Learned estimates of DFT results for real and hypothetical materials (not first-principles results).

calcium thallium niobium oxide Ca2TlNbO6 in R-3, #148, (11-20) face / ML-r2SCAN / ionisation energy: 6.37 eV
C82H18 glass (2.099 g/cm3) / ML-r2SCAN+rVV10 (remark: a learned potential made the glass) / elastic modulus (E): 219 GPa
Si0.74Al0.18Sc0.08O1.01N0.57 glass / ML-r2SCAN (remark: a learned potential made the glass) / formation energy E_f: -2.25 eV/atom
SiO2–Ta2O5–SrO glass (70.5 mol% SiO2, 13.6 mol% Ta2O5, 15.9 mol% SrO) / ML-r2SCAN (remark: a learned potential made the glass) / formation energy E_f: -3.00 eV/atom
Mg2VRh5C2 in P4/mbm / ML-r2SCAN, quasi-harmonic to first order / r2SCAN-calculated average linear thermal expansivity at T = 300 K: 9.1 10⁻⁶/K
La in P6_3/mmc, #194, dilute S dopant / ML-r2SCAN / solution energy relative to the elemental solute: -2.73 eV
lead tantalum selenide PbTa4Se8 in C2/m, #12 / ML-r2SCAN / plasma frequency: 1.94 eV
Pnma Co2Si(100) on Fd-3m PrPt2(100) / ML-r2SCAN+rVV10 (remark: this method failed a lab check) / ideal work of separation: 3.81 J/m²